Properties predicted by machine learning (not simulated directly):

ML-r2SCAN with HSE06 band edges run on SiGe(110) covered by Hf5Sn3 (remark: this method failed a lab check) finished: electron barrier = 0.6 eV
ML-r2SCAN meta-GGA run on amorphous In69Zn16Al15 oxide (remark: a learned potential made the glass) finished: static dielectric constant = 15
ML-HSE06 + SOC run on In0.6875Al0.3125As0.5625Sb0.4375/In0.125Al0.125Ga0.75Sb heterostructure on a (110) AlP0.25Sb0.75 substrate (remark: this method failed a lab check) finished: electron barrier from the first layer into the second = 0.3 eV
ML-r2SCAN meta-GGA run on amorphous Ti56Ta29Si15 (remark: a learned potential made the glass; the modulus is about 15% above a fully relaxed glass's) finished: Young's modulus = 127 GPa
ML-r2SCAN+rVV10 run on barium tin oxide Ba5Sn2O2 (Pma2) finished: predicted band gap = 0.3 eV
ML-r2SCAN meta-GGA run on TcMg12As5N18 (Cm) finished: energy of formation = -0.6 eV/atom
ML-r2SCAN+rVV10 with HSE06 band edges run on Al(110)/1L-MoSSe (S side down) (remark: this method failed a lab check) finished: electron barrier = 0.3 eV
ML-r2SCAN meta-GGA run on Ba4Ir3Rh3 intermetallic (C2/m) finished: predicted band gap = 0.0 eV
ML-r2SCAN with HSE06's shift run on amorphous Si0.8B0.1Al0.1O0.5N0.93 (remark: a learned potential made the glass; this method failed a lab check) finished: predicted Tauc gap = 4.9 eV
ML-r2SCAN with HSE06's shift run on amorphous Hf0.65Zr0.26La0.09O1.26N0.47 (remark: a learned potential made the glass; this method failed a lab check) finished: predicted Tauc gap = 3.6 eV
ML-r2SCAN+rVV10 run on amorphous Hf94Sc6 oxynitride with 7% N (remark: a learned potential made the glass) finished: density = 9.4 g/cm³
ML-r2SCAN meta-GGA run on indium magnesium silicide In2Mg3Si2 (P2/m) finished: predicted band gap = 0.0 eV
ML-optB86b-vdW run on Sr4In2Ga9Fe9 intermetallic (Cm) finished: energy of formation = -0.2 eV/atom
ML-r2SCAN meta-GGA run on Zn5Mg3Te5Se3 (P-4) finished: mean electron mass = 0.17 m_e
ML-r2SCAN meta-GGA run on Y4Al3Ga2Au intermetallic (Pnma) finished: plasma frequency = 2.2 eV
ML-r2SCAN meta-GGA run on MnRu6Ga5 intermetallic (Cmmm) finished: plasma frequency = 3.9 eV
an ML model of a dielectric-dependent hybrid + SOC run on β-In0.5Al0.5GaO3/β-Ga1.25Al0.75O3 heterostructure on a (001) β-Al0.75Ga1.25O3 substrate (remark: this method failed a lab check) finished: electron barrier from the first layer into the second = 0.8 eV
ML-r2SCAN+U run on K2NaFeF6 (Fm-3m) (remark: without LO-TO splitting) finished: top optical phonon = 553 cm-1
ML-r2SCAN with HSE06 band edges run on ordered Ga1.75Al0.25O3 (P-1), nitrogen substituting for oxygen (NO) (remark: further charges may be stable) finished: transition level above valence band (0/-1) = 1.9 eV
ML-r2SCAN+U and HSE06 run on iron antimonate (P-31m) finished: electronic permittivity = 4.7
ML-r2SCAN meta-GGA run on Al2O3 with a HfAl metal gate (remark: a learned potential made the glass; this method failed a lab check) finished: effective work function = 3.8 eV
ML-r2SCAN meta-GGA run on amorphous Si75Al25 oxynitride with 13% N (remark: a learned potential made the glass) finished: predicted gap with tail states = 4.1 eV
ML-r2SCAN+rVV10 with HSE06 band edges run on tetragonal MgSb2O6(001)/cubic CdTe(100) stack finished: valence offset (film less substrate) = -2.1 eV
ML-r2SCAN meta-GGA run on VCoNiIr intermetallic (Pmmm) finished: plasma frequency = 4.0 eV